monoclinic SrZnNiW2O9 [#15] by ML-r²SCAN+U → valence-band hole effective mass 4 m_0
monoclinic MgV2F12 [#4] by ML-HSE06 → electronic dielectric constant 2.3
monoclinic Ba2ZnO3(001) with a hexagonal Tm(10-11) overlayer, fit 2 by ML-r²SCAN+rVV10 (remark: this method failed a lab check) → work of separation W_sep 1.7 J/m²
cubic La3Ga12Fe18Ge2B [#224] by ML-r2SCAN → ωp 1.9 eV
rhombohedral CePt4Ag3 [#166] by ML-r2SCAN → E_form -0.5 eV per atom
orthorhombic BaPtAs2O5 [#62], temp. 300 K by ML-r2SCAN → κ_lat without phonon-isotope scattering 1.8 W/m·K
trigonal Hf3AlCN [#164] by ML-HSE06 → estimated Eg 0.0 eV
(100)-oriented monoclinic Sr2RhNpO6 surface [#12] by ML-r2SCAN → surface energy γ 1.2 J/m²
β-Al0.5In0.25Ga1.25O3–β-(Al0.75Ga0.25)2O3 heterointerface on β-AlIn0.25Ga0.75O3(010) by an ML model of a dielectric-dependent hybrid + SOC (remark: this method failed a lab check) → valence band offset (β-Al0.5In0.25Ga1.25O3 relative to β-Al1.5Ga0.5O3) 0.3 eV
SmAcSc2O6 [Pm] by ML-r2SCAN (remark: 4f levels left out) → estimated Eg 4.7 eV
Co12SnO20 [I23], neutral O vacancy, O-rich by ML-r2SCAN → formation enthalpy 3.0 eV
(102)-oriented tetragonal ZnGa2GeN4 surface [#121] by ML-RPBE → Ead of O using RPBE 1.9 eV